At the ML-r2SCAN+U level, Fe2YO5 (space group #55) shows an electron density-of-states effective mass of 4.3 mₑ.